Estimates from a network trained on simulations for real and hypothetical materials (not first-principles results).

When NaGaGeSe4 [I-4, tetragonal] is calculated with ML-r2SCAN+rVV10, the heat of formation is -0.70 eV/atom.

We ran ML-r²SCAN on a-HfO2 with a crystalline AgIr metal gate, interfacial oxygen 4.5 nm⁻² (remark: a learned potential made the glass) and found that its unrelaxed Wad is 2.30 J m⁻².

When the neutral O vacancy (VO) in MgFeGaO4 [Imma, orthorhombic] (O-rich) is calculated with ML-r2SCAN+U, the ΔEf is 4.99 eV.

When meyerhofferite (CaB3O3(OH)5·H2O) is calculated with ML-r2SCAN+rVV10, the mh* is 12.8 m_e.

We ran an ML model of a dielectric-dependent hybrid + SOC on the BaTiO3/K0.5Na0.5NbO3 heterojunction, (001) orientation, at the in-plane lattice constant of NdGaO3 (remark: this method failed a lab check) and found that its valence band offset Ev(BaTiO3) − Ev(K0.5Na0.5NbO3) is 0.38 eV.

We ran ML-r²SCAN on Mg8TeSe2S5 [I-4, tetragonal] and found that its ε_elec from r2SCAN is 4.10.

We ran ML-r²SCAN on an amorphous SiO2/HfO2 stack with an oxide layer whose cations are 75% boron and 25% tellurium (remark: a learned potential made the glass; this method failed a lab check; the HfO2 is largely crystalline) and found that its ΔVth is -0.567 V.

We ran ML-r2SCAN+rVV10 with HSE06 band edges on Fd-3m ZnAl2O4(110) on Fm-3m CaS(100), fit 2 and found that its valence band offset Ev(ZnAl2O4) − Ev(CaS) is -2.01 eV.

We ran ML-r2SCAN+D3 on a-Ge–Si–Se (31 at.% Ge, 5 at.% Si and 64 at.% Se) (remark: a learned potential made the glass) and found that its estimated bandgap without tail states is 1.65 eV.

We ran ML-r2SCAN+rVV10 on monolayer SnSe2 contacted by ZrSiTe and found that its work per unit area to rigidly separate the interface is 0.26 J m⁻².

We ran ML-r2SCAN+rVV10 on the Bi2Se2O(0001) surface [R-3m, rhombohedral] and found that its E_vac − E_VBM is 5.97 eV.

When tetragonal Ti5Te4(100) on top of orthorhombic BeSiN2(100) is calculated with ML-r2SCAN+rVV10 with HSE06 band edges (remark: this method failed a lab check), the n-SBH is 3.34 eV.

We ran ML-r2SCAN+rVV10 with HSE06 band edges on a trigonal CaO2H2(0001)/rhombohedral InSe(0001) junction, coincidence cell 2 and found that its valence band offset Ev(CaO2H2) − Ev(InSe) is -0.34 eV.

We ran ML-r²SCAN on La3Se2S2O12F [R-3, rhombohedral] (remark: without LO-TO splitting) and found that its highest-frequency Γ mode without LO–TO splitting is 1092 cm^-1.

We ran ML-HSE06 + SOC on the GaN/Mg0.375Cd0.125Zn0.5O heterojunction, (0001) orientation, at the in-plane lattice constant of ZnO (remark: this method failed a lab check) and found that its conduction band offset Ec(Mg0.375Cd0.125Zn0.5O) − Ec(GaN) is -0.15 eV.

We ran ML-r2SCAN+rVV10 with HSE06 band edges on F-43m BeTe(110) on R-3m RbYS2(0001) and found that its valence band offset Ev(BeTe) − Ev(RbYS2) is -1.57 eV.